Approximate values from a learned model for possibly hypothetical materials (not simulated directly)

formula, symmetry, method, remark, result
RuPt2Bi3, P4/mmm, ML-r2SCAN, -, formation energy 0.00 eV/atom
amorphous HfO2-SrO-GeO2-SiO2 (molar ratio 65:16:13:6), -, ML-r²SCAN with HSE06's shift, a learned potential made the glass; this method failed a lab check, predicted E_Tauc 5.47 eV